| Crystal | Theory | Remark | Result |
|---|---|---|---|
| In0.5625Ga0.4375As0.875P0.125/In0.4375Al0.0625Ga0.5As on InP(001) | ML-HSE06 with spin–orbit coupling | this method failed a lab check | valence band offset ΔEv (positive if lower in In0.4375Al0.0625Ga0.5As) -0.02 eV |
| InAs/In0.1875Al0.8125As0.625Sb0.375 on Al0.75Ga0.25As(001) | ML-HSE06 with spin–orbit coupling | this method failed a lab check | valence band offset ΔEv (positive if lower in In0.1875Al0.8125As0.625Sb0.375) 0.06 eV |
| In0.4375Ga0.5625As0.9375Sb0.0625/GaSb0.4375As0.5625 heterojunction grown on InP(001) | ML-HSE06 with spin–orbit coupling | this method failed a lab check | valence band offset ΔEv (positive if lower in GaAs0.5625Sb0.4375) -0.26 eV |
| In0.125Ga0.875As0.5625P0.4375/AlSb0.5As0.5 heterojunction grown on ZnS0.25Te0.75(110) | ML-HSE06 with spin–orbit coupling | this method failed a lab check | valence band offset ΔEv (positive if lower in AlAs0.5Sb0.5) 0.01 eV |
| Al0.5625Ga0.4375N/In0.0625Al0.0625Ga0.875N on In0.0625Al0.9375N(0001) | ML-HSE06 with spin–orbit coupling | this method failed a lab check | valence band offset ΔEv (positive if lower in In0.0625Al0.0625Ga0.875N) -0.56 eV |
| GaP0.0625As0.9375/Al0.875Ga0.125As0.75Sb0.25 heterojunction grown on In0.625Ga0.375P(001) | ML-HSE06 with spin–orbit coupling | this method failed a lab check | valence band offset ΔEv (positive if lower in Al0.875Ga0.125As0.75Sb0.25) 0.13 eV |
| In0.375Ga0.625As0.4375Sb0.5625/AlSb0.625As0.375 heterojunction grown on InP(001) | ML-HSE06 with spin–orbit coupling | this method failed a lab check | valence band offset ΔEv (positive if lower in AlAs0.375Sb0.625) 0.51 eV |
| In0.1875Al0.0625Ga0.75Sb/In0.5Al0.5As0.4375Sb0.5625 heterojunction grown on InSb(110) | ML-HSE06 with spin–orbit coupling | this method failed a lab check | valence band offset ΔEv (positive if lower in In0.5Al0.5As0.4375Sb0.5625) 0.31 eV |
| Al0.1875Ga0.8125As0.375Sb0.625/In0.5Al0.5As0.5Sb0.5 heterojunction grown on GaSb(001) | ML-HSE06 with spin–orbit coupling | this method failed a lab check | valence band offset ΔEv (positive if lower in In0.5Al0.5As0.5Sb0.5) 0.34 eV |
| Ge0.34375Si0.65625/Ge0.03125Si0.96875 heterojunction grown on GaAs(001) | ML-HSE06 with spin–orbit coupling | this method failed a lab check | valence band offset ΔEv (positive if lower in Si0.96875Ge0.03125) 0.16 eV |
| Hg0.1875Zn0.8125S0.25Se0.75/Hg0.375Zn0.625S on Al0.375Ga0.625As(001) | ML-HSE06 with spin–orbit coupling | this method failed a lab check | valence band offset ΔEv (positive if lower in Hg0.375Zn0.625S) 0.32 eV |
| Cd0.5Mg0.5S0.6875Te0.3125/In0.6875Ga0.3125P on GaSb(001) | ML-HSE06 with spin–orbit coupling | this method failed a lab check | valence band offset ΔEv (positive if lower in In0.6875Ga0.3125P) -0.59 eV |
| InP/In0.9375Al0.0625As0.6875P0.3125 heterojunction grown on In0.375Al0.625As(001) | ML-HSE06 with spin–orbit coupling | this method failed a lab check | valence band offset ΔEv (positive if lower in In0.9375Al0.0625As0.6875P0.3125) -0.40 eV |
| Ga0.875In0.125As/MgS heterojunction grown on GaAs(001) | ML-HSE06 with spin–orbit coupling | this method failed a lab check | valence band offset ΔEv (positive if lower in MgS) 2.50 eV |
| In0.6875Al0.25Ga0.0625P/In0.25Al0.75As0.75Sb0.25 heterojunction grown on InAs(001) | ML-HSE06 with spin–orbit coupling | this method failed a lab check | valence band offset ΔEv (positive if lower in In0.25Al0.75As0.75Sb0.25) -0.28 eV |
| Si/Si0.59375Ge0.40625 on GaAs(110) | ML-HSE06 with spin–orbit coupling | this method failed a lab check | valence band offset ΔEv (positive if lower in Si0.59375Ge0.40625) -0.22 eV |
| In0.0625Al0.9375P/GaAs0.1875P0.375Sb0.4375 on AlP(001) | ML-HSE06 with spin–orbit coupling | this method failed a lab check | valence band offset ΔEv (positive if lower in GaAs0.1875P0.375Sb0.4375) -1.67 eV |
| Ge/Zn0.25Mg0.75S0.6875Se0.3125 heterojunction grown on GaAs(001) | ML-HSE06 with spin–orbit coupling | this method failed a lab check | valence band offset ΔEv (positive if lower in Zn0.25Mg0.75S0.6875Se0.3125) 2.43 eV |
| Si0.15625Ge0.84375/Ge on Si0.25Ge0.75(110) | ML-HSE06 with spin–orbit coupling | this method failed a lab check | valence band offset ΔEv (positive if lower in Ge) -0.17 eV |
| InP0.625As0.375/AlP0.6875As0.3125 heterojunction grown on GaAs(001) | ML-HSE06 with spin–orbit coupling | this method failed a lab check | valence band offset ΔEv (positive if lower in AlAs0.3125P0.6875) 0.73 eV |
| InAs0.6875Sb0.3125/In0.4375Ga0.5625Sb on In0.75Ga0.25Sb(001) | ML-HSE06 with spin–orbit coupling | this method failed a lab check | valence band offset ΔEv (positive if lower in In0.4375Ga0.5625Sb) -0.22 eV |
| Ga0.4375Al0.5625P/AlP heterojunction grown on GaAs(001) | ML-HSE06 with spin–orbit coupling | this method failed a lab check | valence band offset ΔEv (positive if lower in AlP) 0.27 eV |
| Zn0.3125Cd0.6875Te/In0.4375Al0.5625Sb on InSb(110) | ML-HSE06 with spin–orbit coupling | this method failed a lab check | valence band offset ΔEv (positive if lower in In0.4375Al0.5625Sb) -0.54 eV |
| MgS/Zn0.5Mg0.5Se0.5Te0.5 on InP(001) | ML-HSE06 with spin–orbit coupling | this method failed a lab check | valence band offset ΔEv (positive if lower in Zn0.5Mg0.5Se0.5Te0.5) -1.73 eV |
| GaSb0.9375As0.0625/GaSb0.3125As0.6875 heterojunction grown on GaAs(001) | ML-HSE06 with spin–orbit coupling | this method failed a lab check | valence band offset ΔEv (positive if lower in GaAs0.6875Sb0.3125) 0.62 eV |
| GaAs/Al0.3125Ga0.6875As0.375Sb0.625 heterojunction grown on GaAs(110) | ML-HSE06 with spin–orbit coupling | this method failed a lab check | valence band offset ΔEv (positive if lower in Al0.3125Ga0.6875As0.375Sb0.625) -0.70 eV |
| AlAs/Hg0.1875Cd0.8125S0.8125Te0.1875 heterojunction grown on InP(110) | ML-HSE06 with spin–orbit coupling | this method failed a lab check | valence band offset ΔEv (positive if lower in Hg0.1875Cd0.8125S0.8125Te0.1875) 0.41 eV |
| Ga0.5Al0.5As/Zn0.4375Mg0.5625S0.9375Te0.0625 heterojunction grown on GaAs(001) | ML-HSE06 with spin–orbit coupling | this method failed a lab check | valence band offset ΔEv (positive if lower in Zn0.4375Mg0.5625S0.9375Te0.0625) 1.34 eV |
| Zn0.375Mg0.625S0.5Te0.5/Ga0.5625In0.4375As heterojunction grown on InP(110) | ML-HSE06 with spin–orbit coupling | this method failed a lab check | valence band offset ΔEv (positive if lower in In0.4375Ga0.5625As) -0.87 eV |
| GaAs/GaAs on GaAs(001) | ML-HSE06 with spin–orbit coupling | this method failed a lab check | valence band offset ΔEv (positive if lower in the second layer) 0.00 eV |
| Hg0.1875Zn0.8125Se/Al0.6875Ga0.3125Sb on ZnSe(001) | ML-HSE06 with spin–orbit coupling | this method failed a lab check | valence band offset ΔEv (positive if lower in Al0.6875Ga0.3125Sb) -1.51 eV |
| InP0.5625As0.4375/CdTe0.0625S0.9375 heterojunction grown on InP(001) | ML-HSE06 with spin–orbit coupling | this method failed a lab check | valence band offset ΔEv (positive if lower in CdS0.9375Te0.0625) 0.87 eV |